Estimated by a model fitted to DFT

Task: estimate the ML-estimated HSE06 result for a Zn_Zr substitution beside niobium in place of one zirconium atom in monoclinic ZrO2.
Answer: complex binding energy for total charge -1 0.63 eV

Task: estimate the ML-HSE06 result for Ag on Sn's site next to C on O's site in tetragonal rutile SnO2.
Answer: binding energy of the neutral pair 6.89 eV

Q: What does ML-predicted HSE06 give for N on O's site next to Y on Al's site in θ-Al2O3?
A: The binding energy associated with N_O(+2) + Y_Al(0) → N_O–Y_Al(+2) is 0.34 eV.

Q: What does surrogate HSE06 give for substitutional P on the Zr site as a nearest neighbour of the Al_Zr substitutional defect in HfZrO4 (Pc) (an ordered alloy)?
A: The binding energy for Al_Zr(0) + P_Zr(+2) → Al_Zr–P_Zr(+2) is 0.58 eV.

Q: What does ML-HSE06 give for W on Hf's site next to interstitial Na in monoclinic HfO2 (P21/c)?
A: The binding energy evaluated at the host's own trapped hole's level is -0.21 eV.

Task: estimate the ML-estimated HSE06 result for a complex of the N_i defect and the Sc-on-Si substitution at nearest-neighbour separation in 4H-SiC.
Answer: pair binding energy (Sc_Si(-1) + N_i(-1) → Sc_Si–N_i(-2)) 0.16 eV

Q: What does ML-HSE06 give for a complex of Al in place of one Ga atom and a Cu atom at an interstitial site in wurtzite GaN?
A: The binding energy with the Fermi level at the valence band's top is 0.02 eV.